BeZnPF in P4/nmm by ML-r2SCAN shifted to the HSE06 gap -> energy at which direct absorption first reaches 1 per micrometre 3.39 eV
RhY3Te in P21/m by ML-DFT (r2SCAN) -> absorptance averaged over the solar spectrum in the opaque limit 52.6 %
PtGa3Sc4 in Imm2 by ML-DFT (r2SCAN) -> single-crystal elastic constant C33 164 GPa
PtCuTiS3 in P212121 by ML-DFT (r2SCAN) -> c-axis hole effective mass 1.85 m0
Cu4Pd4ZrHf2 in Pm by ML-DFT (r2SCAN) -> single-crystal elastic constant C66 65.4 GPa
Ga2RhSr8 in C2/m by ML-DFT (r2SCAN) -> Poisson's ratio ν 0.282
La12Y8Ga4Ge6Pt5 in P3m1 by ML-DFT (r2SCAN) -> ħω_p (max) 1.68 eV
Pb3Li14Rb2O14 in Immm, Ni(Li) by ML-r2SCAN with HSE06 band edges (remark: further charges may be stable) -> Ec − ε(+/0) 0.87 eV
CePbNa2F8 in Cmcm by ML-r2SCAN+U -> estimated minimum vertical gap between the valence and conduction bands 1.89 eV
Ru2Ni5Co4NbCa2 in Immm by ML-DFT (r2SCAN) -> longitudinal speed of sound 5.38 km/s
CeFeGe3 in I4mm, neutral Ge vacancy by ML-DFT (r2SCAN) -> net magnetic moment of the vacancy supercell relative to the pristine supercell 0.119 Bohr magnetons
RbCuPaS4 in P21/m by ML-r2SCAN+rVV10 -> reflectance at 550 nm 37.3 %
S5Nb3N8 in R-3m by ML-DFT (r2SCAN) -> σ_abs/V for a small spherical nanoparticle in water at λ = 400–700 nm 10.3 μm²/μm³
Cs4La3YSi16Pd16 in P4/mmm by ML-DFT (r2SCAN) -> smallest principal value of unscreened ħω_p 1.07 eV
Mg4Pt in Cmce by ML-r2SCAN+rVV10 -> smallest principal value of unscreened ħω_p 5.00 eV
ZrAlO3 in P-31m, v(O) by ML-DD-RSH-CAM (remark: further charges may be stable) -> Ec − ε(0/-) 0.78 eV